Surrogate-model predictions (not calculations):

Q: What does ML-r²SCAN with HSE06 band edges give for RhGa in contact with 6H-SiC(000$\bar{1}$) (remark: this method failed a lab check)?
A: The hole barrier height is 1.63 eV.

Task: estimate the ML-r²SCAN with HSE06 band edges result for VNi$_{3}$ in contact with F-terminated diamond(001) (remark: this method failed a lab check).
Answer: hole barrier height 4.13 eV

Task: estimate the ML-r²SCAN with HSE06 band edges result for NiSb$_{2}$ in contact with AlN(0001) (remark: this method failed a lab check).
Answer: hole barrier height 3.31 eV

Task: estimate the ML-r²SCAN with HSE06 band edges result for ScAl$_{3}$ in contact with diamond(111) (remark: this method failed a lab check).
Answer: hole barrier height 1.15 eV

Q: What does ML-r²SCAN with HSE06 band edges give for Ta5Si3 on SiGe(110) (remark: this method failed a lab check)?
A: The hole barrier height is 0.42 eV.

Q: What does ML-r²SCAN with HSE06 band edges give for ScB$_{12}$ in contact with Si(111) (remark: this method failed a lab check)?
A: The hole barrier height is 0.69 eV.

Q: What does ML-r²SCAN with HSE06 band edges give for TiAl2 on ZnS(001) (remark: this method failed a lab check)?
A: The hole barrier height is 2.34 eV.

Task: estimate the ML-r²SCAN with HSE06 band edges result for Zr2Si on AlN(0001) (remark: this method failed a lab check).
Answer: hole barrier height 3.25 eV

Task: estimate the ML-r²SCAN with HSE06 band edges result for Ti$_{3}$Au in contact with Si(001), with Sr segregated at the interface (remark: this method failed a lab check).
Answer: hole barrier height 0.89 eV

Task: estimate the ML-r²SCAN with HSE06 band edges result for PtSi in contact with Ge(111) (remark: this method failed a lab check).
Answer: hole barrier height -0.05 eV

Task: estimate the ML-r²SCAN with HSE06 band edges result for Ni3Al on BAs(110) (remark: this method failed a lab check).
Answer: hole barrier height 0.37 eV

Task: estimate the ML-r²SCAN with HSE06 band edges result for HfNi2Si2 on Si(110), with segregated In (remark: this method failed a lab check).
Answer: hole barrier height 0.61 eV

Q: What does ML-r²SCAN with HSE06 band edges give for GdSi in contact with diamond(110) (remark: this method failed a lab check; 4f levels left out)?
A: The hole barrier height is 1.17 eV.

Task: estimate the ML-r²SCAN with HSE06 band edges result for Be$_{2}$Fe in contact with Si(110) (remark: this method failed a lab check).
Answer: hole barrier height 0.69 eV

Task: estimate the ML-r²SCAN with HSE06 band edges result for MgCu$_{2}$ in contact with Si(111) (remark: this method failed a lab check).
Answer: hole barrier height 0.59 eV

Task: estimate the ML-r²SCAN with HSE06 band edges result for Sr in contact with F-terminated diamond(111) (remark: this method failed a lab check).
Answer: hole barrier height 4.73 eV

Task: estimate the ML-r²SCAN with HSE06 band edges result for V$_{3}$B$_{2}$ in contact with GaAs(001) (remark: this method failed a lab check).
Answer: hole barrier height 0.61 eV

Q: What does ML-r²SCAN with HSE06 band edges give for HfOs in contact with AlGaN$_{2}$(10$\bar{1}$0) (remark: this method failed a lab check)?
A: The hole barrier height is 2.64 eV.

Task: estimate the ML-r²SCAN with HSE06 band edges result for MoN in contact with ZnO(0001) (remark: this method failed a lab check).
Answer: hole barrier height 2.78 eV

Task: estimate the ML-r²SCAN with HSE06 band edges result for ScH$_{2}$ in contact with Ge(110) (remark: this method failed a lab check).
Answer: hole barrier height 0.15 eV

Task: estimate the ML-r²SCAN with HSE06 band edges result for Zr$_{3}$Si$_{2}$ in contact with GaN(000$\bar{1}$) (remark: this method failed a lab check).
Answer: hole barrier height 2.50 eV

Q: What does ML-r²SCAN with HSE06 band edges give for ScIn$_{3}$ in contact with AlP(001) (remark: this method failed a lab check)?
A: The hole barrier height is 1.97 eV.

Task: estimate the ML-r²SCAN with HSE06 band edges result for HfAl$_{3}$ in contact with Si(110), with Ti segregated at the interface (remark: this method failed a lab check).
Answer: hole barrier height 0.71 eV

Q: What does ML-r²SCAN with HSE06 band edges give for Pd$_{3}$B in contact with GaAs(110) (remark: this method failed a lab check)?
A: The hole barrier height is 0.54 eV.